Estimated by a model fitted to DFT

With estimated r2SCAN+rVV10, we obtain for a SrCaGe(001) (Pnma)/La4Ti3O12(0001) (R-3) stack a W_sep of 0.99 J m⁻².
With estimated r2SCAN+rVV10, we obtain for a GeSe(100) (Pnma)/CdAs2(110) (I4122) stack a W_sep of 0.74 J m⁻².
Calculations on P-6m2 MoC(10-11) on R-3m CaGa2As2(10-14) with estimated r2SCAN+rVV10 (remark: this method failed a lab check: work of separation) yield a W_sep of 1.79 J m⁻².
Calculations on a PtSb(10-11) (P63/mmc)/IrO2(110) (P42/mnm) stack with estimated r2SCAN+rVV10 yield a W_sep of 1.94 J m⁻².
With estimated r2SCAN+rVV10, we obtain for I4/m Ta4N5(001) on Pm-3m MgPd(100) a W_sep of 2.48 J m⁻².
With estimated r2SCAN+rVV10, we obtain for a RuO2(110) (P42/mnm)/ZrN(100) (Fm-3m) stack a W_sep of 3.65 J m⁻².
Calculations on an YGe3(001) (Cmcm)/LaOCl(001) (P4/nmm) stack with estimated r2SCAN+rVV10 (remark: this method failed a lab check: work of separation) yield a W_sep of 0.39 J m⁻².
With estimated r2SCAN+rVV10, we obtain for Ni(001) on MoB2(01−12) (rhombohedral MoB2 structure) (remark: this method has passed no lab check, and failed one on pairs that react) a W_sep of 4.28 J m⁻².
Calculations on a Be2C(111) (Fm-3m)/GaN(0001)B (P63mc) stack with estimated r2SCAN+rVV10 yield a W_sep of 2.67 J m⁻².
With estimated r2SCAN+rVV10, we obtain for a Bi2SiO5(100) (Cmc21)/ZnS(100) (F-43m) stack a W_sep of 1.7 J m⁻².
Calculations on a Li(111) (Im-3m)/CaMg2Bi2(0001) (P-3m1) stack with estimated r2SCAN+rVV10 (remark: this method failed a lab check: work of separation) yield a W_sep of 1.24 J m⁻².
Calculations on a Co2MnSi(111) (Fm-3m)/BeTe(111)A (F-43m) stack with estimated r2SCAN+rVV10 (remark: this method failed a lab check: work of separation) yield a W_sep of 2.33 J m⁻².